Estimated by a model fitted to DFT

{"formula": "silica (101) (α-cristobalite structure)–lead (001) interface", "xc": "ML-r2SCAN+rVV10", "remark": "this method failed a lab check: a work of adhesion's change between two substrates", "work of separation [J m-2]": 0.2}
{"formula": "orthorhombic scandium digermanide (010)/rhombohedral trinickel diselenide (10-11) stack", "xc": "ML-r2SCAN+rVV10", "work of separation [J m-2]": 1.9}
{"formula": "tetragonal Pt3Ge (112)/cubic potassium magnesium fluoride (110) stack", "xc": "ML-r2SCAN+rVV10", "remark": "this method failed a lab check: work of separation", "work of separation [J m-2]": 0.5}
{"formula": "cubic strontium fluoride (111)/rhombohedral SmSI (0001) stack", "xc": "ML-r2SCAN+rVV10", "work of separation [J m-2]": 0.2}
{"formula": "La(111) on Ta2O5(100) (B-type pentoxide structure)", "xc": "ML-r2SCAN+rVV10", "remark": "this method failed a lab check: a work of adhesion's change between two substrates", "work of separation [J m-2]": 1.7}
{"formula": "cubic ZrRh3 (100)/tetragonal AlGaAs2 (001) [zincblende (100)] stack", "xc": "ML-r2SCAN+rVV10", "remark": "this method failed a lab check: work of separation", "work of separation [J m-2]": 3.2}
{"formula": "Fm-3m Cu(100) on P4/nmm BiOCl(001)", "xc": "ML-r2SCAN+rVV10", "remark": "this method failed a lab check: work of separation", "work of separation [J m-2]": 0.5}
{"formula": "Im-3m Nb(111) on Fm-3m Co(100)", "xc": "ML-r2SCAN+rVV10", "work of separation [J m-2]": 4.4}
{"formula": "tantalum(V) nitride (110) (pseudobrookite type)–Al3Sc (111) interface", "xc": "ML-r2SCAN+rVV10", "remark": "this method failed its lab check", "work of separation [J m-2]": 1.7}
{"formula": "cubic tantalum nitride (100)/rock-salt lutetium nitride (100) stack", "xc": "ML-r2SCAN+rVV10", "remark": "this method failed a lab check: work of separation", "work of separation [J m-2]": 1.3}
{"formula": "fcc palladium (110)/fcc cobalt (111) stack", "xc": "ML-r2SCAN+rVV10", "work of separation [J m-2]": 3.5}
{"formula": "cubic nickel monoaluminide (110)/hexagonal YGa2 (0001) stack", "xc": "ML-r2SCAN+rVV10", "work of separation [J m-2]": 2.7}